These calculated values have been blurred a little, so none is exact.

Next is In0.1875Al0.5625Ga0.25As/In0.0625Ga0.9375P0.625Sb0.375 on GaAs(001), where approximate HSE06 + spin-orbit coupling puts the conduction band offset (In0.0625Ga0.9375P0.625Sb0.375 relative to In0.1875Al0.5625Ga0.25As) at 0.36 eV.
Checked the approximate r²SCAN+rVV10 with HSE06 band edges valence band offset (TiO2 relative to TiP2S6) for the TiO2(112) [I4_1/amd]/orthorhombic TiP2S6(100) heterointerface and got about -2.0 eV.
The approximate r2SCAN prediction for the migration barrier along [0 0 1] of Hf migration by the interstitial mechanism in ZrSiO4 (I41/amd, zircon-type, charge +2) (remark: In r2SCAN a form with the displaced host atom further from the guest, or the host further rearranged, lies up to 0.1 eV below the lowest compact form) is 0.76 eV.
When the F_i-Sr_Hf complex in monoclinic HfO2 (P2_1/c) (remark: Sr_Hf–F_i can rearrange into a lower defect; F_i can rearrange into a lower defect) is treated with approximate HSE06, the binding energy of the complex (positive if bound) for EF at midgap is 0.42 eV.
For the triclinic Ca2V2O7(101)/orthorhombic ZnSiN2(010) heterointerface, approximate r²SCAN+rVV10 with HSE06 band edges gives the valence band offset (Ca2V2O7 relative to ZnSiN2) as about -0.93 eV.
The value we adopt for the approximate HSE06 segregation energy E_seg from the GaAs interior of interstitial F at the GaAs/Ge(001) interface (1.55×10¹⁴ per cm²) is about -0.34 eV.
The approximate r²SCAN+rVV10 number for the ideal work of separation (unrelaxed) of the monolayer SnSe/AuAl2(111) interface (remark: the sheet didn't stay whole) is about 1.54 J/m2.
For reference, the approximate HSE06 binding energy of the complex (positive if bound) for neutral pair from neutral constituents for a vacancy of O next to a vacancy of Si in HfSiO4 (I41/amd) (remark: v_O–v_Si can rearrange into a lower defect; v_Si(0) can rearrange into a lower defect; v_Si can rearrange into a lower defect) is 6.09 eV.
For the valence band offset (La2Si2O7 relative to MgS) of the monoclinic La2Si2O7(011)/cubic MgS(100) heterointerface, approximate r²SCAN+rVV10 with HSE06 band edges yields about -0.82 eV.
The approximate HSE06 ΔE for impurity transfer (bulk Ge → bulk Si0.5Ge0.5) for sulfur replacing germanium or silicon at the interface of Si0.5Ge0.5 grown on (001)-oriented germanium (1.55×10¹⁴ per cm²) (remark: the alloy is an ordered stand-in) is -0.3 eV.
The upper limit of the migration energy for three-dimensional diffusion for H migration by the interstitial mechanism in Si3N4 (P63/m, β-phase, charge -1), according to approximate r2SCAN, is about 2.4 eV.
Checked the approximate r²SCAN with HSE06 band edges n-SBH for CoSi2 on Ga2AsSb(110) (remark: this method failed a lab check: a barrier's change between two contacts on one III–V crystal; this method failed a lab check: a barrier's change between two nitrides or other such compounds on Si or Ge) and got about -0.09 eV.
What does approximate r2SCAN give for the E(impurity at interface) − E(impurity in bulk Ge) of S substituting for Ge or Si at the interface of Ge grown on Si0.25Ge0.75(001) (1.59×10¹⁴ per cm²) (remark: the alloy is an ordered stand-in)? -0.2 eV.
